Neural-network predictions for real and hypothetical materials:

amorphous SiO2/HfO2 with an oxide layer of 50% Ac and 50% Ce | ML-r2SCAN meta-GGA (remark: a learned potential made the glass; this method failed a lab check; the HfO2 is largely crystalline) | threshold-voltage change (ΔV$_{TH}$) -0.54 V
SiO$_{2}$/HfO$_{2}$ (amorphous, dipole layer: Sc oxide, cation dose: 3.6×10¹⁴/cm²) | ML-r2SCAN meta-GGA (remark: a learned potential made the glass; this method failed a lab check; the HfO2 is largely crystalline) | threshold-voltage change (ΔV$_{TH}$) -0.12 V
SiO$_{2}$/HfO$_{2}$ (amorphous, oxide dipole layer with La/Ac = 75/25) | ML-r2SCAN meta-GGA (remark: a learned potential made the glass; this method failed a lab check; the HfO2 is largely crystalline) | threshold-voltage change (ΔV$_{TH}$) -0.64 V
SiO$_{2}$/HfO$_{2}$ (amorphous, oxide dipole layer with Y/Sc = 75/25) | ML-r2SCAN meta-GGA (remark: a learned potential made the glass; this method failed a lab check; the HfO2 is largely crystalline) | threshold-voltage change (ΔV$_{TH}$) -0.33 V
SiO$_{2}$/HfO$_{2}$ (amorphous, oxide dipole layer with Mo/Rb = 75/25) | ML-r2SCAN meta-GGA (remark: a learned potential made the glass; this method failed a lab check; the HfO2 is largely crystalline) | threshold-voltage change (ΔV$_{TH}$) -0.93 V
SiO$_{2}$/HfO$_{2}$ (amorphous, oxide dipole layer with Mo/Sn = 50/50) | ML-r2SCAN meta-GGA (remark: a learned potential made the glass; this method failed a lab check; the HfO2 is largely crystalline) | threshold-voltage change (ΔV$_{TH}$) -0.17 V
SiO$_{2}$/HfO$_{2}$ (amorphous, oxide dipole layer with La/Yb = 50/50) | ML-r2SCAN meta-GGA (remark: a learned potential made the glass; this method failed a lab check; the HfO2 is largely crystalline) | threshold-voltage change (ΔV$_{TH}$) -0.47 V
SiO$_{2}$/HfO$_{2}$ (amorphous, oxide dipole layer with Ga/Tc = 75/25) | ML-r2SCAN meta-GGA (remark: a learned potential made the glass; this method failed a lab check; the HfO2 is largely crystalline) | threshold-voltage change (ΔV$_{TH}$) 0.02 V
amorphous SiO2/HfO2 with an oxide layer of 75% Na and 25% Te | ML-r2SCAN meta-GGA (remark: a learned potential made the glass; this method failed a lab check; the HfO2 is largely crystalline) | threshold-voltage change (ΔV$_{TH}$) -1.37 V
SiO$_{2}$/HfO$_{2}$ (amorphous, oxide dipole layer with Ga/Lu = 75/25) | ML-r2SCAN meta-GGA (remark: a learned potential made the glass; this method failed a lab check; the HfO2 is largely crystalline) | threshold-voltage change (ΔV$_{TH}$) 0.03 V
amorphous SiO$_{2}$/HfO$_{2}$ with a mixed-oxide dipole layer (50% La, 50% Yb, 3.6×10¹⁴ cations/cm²) | ML-r2SCAN meta-GGA (remark: a learned potential made the glass; this method failed a lab check; the HfO2 is largely crystalline) | threshold-voltage change (ΔV$_{TH}$) -0.47 V
SiO$_{2}$/HfO$_{2}$ (amorphous, oxide dipole layer with Ta/Tl = 75/25) | ML-r2SCAN meta-GGA (remark: a learned potential made the glass; this method failed a lab check; the HfO2 is largely crystalline) | threshold-voltage change (ΔV$_{TH}$) -0.45 V
BeO_x-inserted amorphous SiO$_{2}$/HfO$_{2}$ | ML-r2SCAN meta-GGA (remark: a learned potential made the glass; this method failed a lab check; the HfO2 is largely crystalline) | threshold-voltage change (ΔV$_{TH}$) 0.05 V
amorphous SiO2/HfO2 with an oxide layer of Zr | ML-r2SCAN meta-GGA (remark: a learned potential made the glass; this method failed a lab check; the HfO2 is largely crystalline) | threshold-voltage change (ΔV$_{TH}$) -0.09 V
SiO$_{2}$/HfO$_{2}$ (amorphous, oxide dipole layer with B/W = 50/50) | ML-r2SCAN meta-GGA (remark: a learned potential made the glass; this method failed a lab check; the HfO2 is largely crystalline) | threshold-voltage change (ΔV$_{TH}$) -0.21 V
amorphous SiO$_{2}$/HfO$_{2}$ with a mixed-oxide dipole layer (50% Al, 50% Sn, 10.9×10¹⁴ cations/cm²) | ML-r2SCAN meta-GGA (remark: a learned potential made the glass; this method failed a lab check; the HfO2 is largely crystalline) | threshold-voltage change (ΔV$_{TH}$) 0.05 V